Surrogate-model predictions

ML-HSE06 predicts that a nearest-neighbor pair of a La_Ga substitution and substitutional carbon on the gallium sublattice in wurtzite GaN (space group P63mc) (remark: shallow levels aren't counted) has a thermodynamic charge transition level (+1/0) from the valence band of 3.03 eV. ML-predicted HSE06 predicts that a complex of a K_Be substitution and Se in place of one O atom in wurtzite BeO (space group P63mc) (remark: shallow levels aren't counted) has a transition level for +1/0 relative to the VBM of 2.6 eV. surrogate HSE06 predicts that the B_Ge-C_i pair in diamond-cubic Ge (space group Fd-3m) (remark: shallow levels aren't counted) has a ε(0/-1) − E_V of 0.52 eV. ML-HSE06 gives a single Zn atom replacing C directly beside S at a site normally held by C in beta-SiC (remark: shallow levels aren't counted) a ε(+2/+1) above the valence band maximum of 0.37 eV. estimated HSE06 predicts that Pd occupying one Si site in the first coordination shell of Al at a site normally held by Si in Si-I (remark: shallow levels aren't counted) has a ε(0/-1) referenced to the valence band edge of 0.69 eV. ML-predicted HSE06 gives substitutional C on the O site as a nearest neighbour of N at an interstitial site in rutile TiO2 (space group P42/mnm) (remark: shallow levels aren't counted) a transition level above valence band (+1/-1) of 2.81 eV. ML-predicted HSE06 predicts that one H atom in an interstitial position next to Cl substituting for As in B3 AlAs (remark: shallow levels aren't counted) has a (+3/+1) level measured from the valence band maximum of 0.01 eV. ML-estimated HSE06 gives the Sb_Ga-Na_i complex in In0.5Ga0.5As, with In and Ga in alternate (001) planes (the real alloy is mostly random) (remark: shallow levels aren't counted) a +3/+1 level relative to the VBM of 0.41 eV.